Estimated by a model fitted to DFT

formula, space group, system, method, remark, result
wurtzite BeO, -, Ca on Be's site next to a vacancy of O, ML-estimated HSE06, shallow levels aren't counted, +2/+1 level relative to the VBM 4.19 eV
rutile GeO2, -, "migration of the vanadium interstitial, charge state +1", ML-r²SCAN, -, migration barrier 1.14 eV
anatase TiO2, -, 1NN complex of an extra Be atom between lattice sites with a single H interstitial, ML-estimated HSE06, -, binding energy (Fermi level at mid-gap) -0.12 eV
zinc-blende BN, -, nearest-neighbor pair of a Cd_B substitution and Ag in place of one B atom, ML-HSE06, shallow levels aren't counted, ε(-1/-2) referenced to the valence band edge 2.37 eV
baddeleyite (ZrO2), -, substitutional I on the O site in the first coordination shell of the Sc-on-Zr substitution, ML-predicted HSE06, -, energy released by the reaction I_O(+1) + Sc_Zr(-1) → I_O–Sc_Zr(0) 0.75 eV
Ge, Fd-3m, "Se substituting Ge and migrating via a Ge vacancy [+1], diamond-cubic", ML-HSE06, -, migration barrier 1.41 eV
rutile SnO2, -, Te interstitial in the +4 charge state, estimated r2SCAN, -, hopping barrier for long-range diffusion 1.71 eV
alpha-Al2O3, -, "Si_O substitution paired with an extra, interstitial Na atom", ML-HSE06, -, binding energy evaluated at mid-gap 0.74 eV
MgO, Fm-3m, "interstitial Bi diffusion, rock-salt, charge +5", ML-predicted r2SCAN, -, migration energy 3.68 eV
α-quartz SiO2, -, first-neighbour pair formed by interstitial Si and one Si atom in place of a host O atom, ML-HSE06, -, neutral complex dissociation energy 5.72 eV
4H-SiC, P63mc, nearest-neighbour configuration of an interstitial Cr atom and F at an interstitial site, ML-HSE06, shallow levels aren't counted, (+1/0) level measured from the valence band maximum 1.56 eV
bixbyite In2O3, Ia-3, substitutional Ti on the In site directly beside the C_i defect, surrogate HSE06, -, pair binding energy at total charge +5 -0.76 eV
zinc-blende ZnS, F-43m, lanthanum on the zinc site paired with interstitial nitrogen, estimated HSE06, -, binding energy (positive if they attract) (between neutral defects) 2.83 eV
C, -, "Mo_C with a neighbouring V_C, q = 0, diamond-cubic", estimated r2SCAN, -, kinetic barrier to long-range diffusion 8.51 eV
TaC, Fm-3m, "Ni_Ta-V_Ta pair, rock-salt", estimated r2SCAN, -, migration barrier 4.04 eV
ZB InP, -, Ga_P-Sn_In pair, surrogate HSE06, shallow levels aren't counted, +1/0 ionization level above the VBM 0.47 eV
diamond cubic Si, Fd-3m, silver substituting for silicon paired with aluminum in place of one silicon atom, ML-estimated HSE06, -, binding energy for Ag_Si(0) + Al_Si(-1) → Ag_Si–Al_Si(-1) 0.75 eV
Sc2O3, Ia-3, "Mn migration by the interstitial mechanism, bixbyite, charge +3", estimated r2SCAN, -, long-range migration barrier 1.26 eV
beta-Ga2O3, C2/m, fluorine at an oxygen site next to a tantalum atom occupying a gallium site, ML-predicted HSE06, shallow levels aren't counted, +3/+2 ionization level above the VBM 2.86 eV
hafnon (HfSiO4), -, substitutional K on the Hf sublattice next to a V_Si vacancy, ML-HSE06, -, E_B (neutral) 2.7 eV
wurtzite GaN, P63mc, nearest-neighbour configuration of one Li atom in place of a host Ga atom and the W_Ga substitutional defect, estimated HSE06, shallow levels aren't counted, location of ε(0/-1) above the valence band edge 2.8 eV
HfZrO4, Pc, "Na atom occupying a Hf site beside Be substituting for Zr, an ordered alloy", estimated HSE06, -, equilibrium binding energy at the conduction band's bottom -0.5 eV
zinc-blende GaAs, -, Zr at a site normally held by Ga in the first coordination shell of one Zr atom in place of a host Ga atom, surrogate HSE06, -, binding energy of the pair in charge state +2 -0.25 eV
m-HfO2, -, Li on Hf's site next to Nb on Hf's site, estimated HSE06, -, "energy lowering upon pairing, Li_Hf(0) + Nb_Hf(+1) → Li_Hf–Nb_Hf(+1) 0.26 eV"